Surrogate-model predictions

| Formula | Functional | Remark | Result |
|---|---|---|---|
| film of orthorhombic tantalum monoboride (001) on cubic carbon(111) | ML-predicted r2SCAN+rVV10 | this method failed a lab check: work of separation | interface separation energy 5.91 J m⁻² |
| film of hexagonal gallium nitride (10-10) on tetragonal tantalum borate (110) | ML-predicted r2SCAN+rVV10 | - | interface separation energy 1.19 J m⁻² |
| film of trigonal selenium(10-10) on cubic ceria(110) | ML-predicted r2SCAN+rVV10 | - | interface separation energy 0.42 J m⁻² |
| film of orthorhombic platinum silicide (100) on cubic Mo3Ga(111) | ML-predicted r2SCAN+rVV10 | - | interface separation energy 4.53 J m⁻² |
| film of cubic lutetium stannate (110) on cubic calcium pyrotantalate (110) | ML-predicted r2SCAN+rVV10 | - | interface separation energy 3.23 J m⁻² |
| P63/mmc Hf2S(10-12) on Fm-3m HgPo(110) | ML-predicted r2SCAN+rVV10 | - | interface separation energy 2.67 J m⁻² |
| Ca(001) on B-ended VB2(0001) (aluminium diboride structure) | ML-predicted r2SCAN+rVV10 | this method has passed no lab check, and failed one on pairs that react | work of interfacial separation per unit area 2.97 J m⁻² |
| Fd-3m YRh2(110) on C2/c Ta2O5(100) | ML-predicted r2SCAN+rVV10 | this method failed a lab check: work of separation | interface separation energy 2.07 J m⁻² |
| film of hexagonal niobium gallium carbide (0001) on cubic Ba3SnO(110) | ML-predicted r2SCAN+rVV10 | - | interface separation energy 1.57 J m⁻² |
| P-6m2 ZrTe(10-11) on R-3m Bi(0001) | ML-predicted r2SCAN+rVV10 | - | interface separation energy 1.09 J m⁻² |
| film of cubic gallium antimonide (111)A on tetragonal barium triselenide (100) | ML-predicted r2SCAN+rVV10 | - | interface separation energy 1.02 J m⁻² |
| film of cubic ScPt3(111) on tetragonal VNi3(112) | ML-predicted r2SCAN+rVV10 | - | interface separation energy 4.35 J m⁻² |
| film of orthorhombic CaAg(001) on hexagonal magnesium(0001) | ML-predicted r2SCAN+rVV10 | - | interface separation energy 1.39 J m⁻² |
| film of cubic barium magnesium tungstate (100) on cubic zinc chromite (100) | ML-predicted r2SCAN+rVV10 | - | interface separation energy 2.07 J m⁻² |
| film of orthorhombic yttrium monosilicide (001) on cubic MgAu(100) | ML-predicted r2SCAN+rVV10 | - | interface separation energy 2.2 J m⁻² |
| yttrium(0001) coating on Ti-terminated titanium silicon carbide (0001) | ML-predicted r2SCAN+rVV10 | this method has passed no lab check, and failed one on pairs that react | work of interfacial separation per unit area 3.04 J m⁻² |